At the ML-HSE06 level, a missing vanadium atom in CsAg2VS4 (space group Ama2) (remark: further charges may be stable) shows a (+/0) charge transition level above the VBM of 0.7 eV.
According to ML-r2SCAN+rVV10, amorphous HfSiBaOxNy (Hf:Si:Ba = 80:10:10, O:N = 50:50) (remark: a learned potential made the glass) has a mass density (ρ) of 8.8 g/cm^3.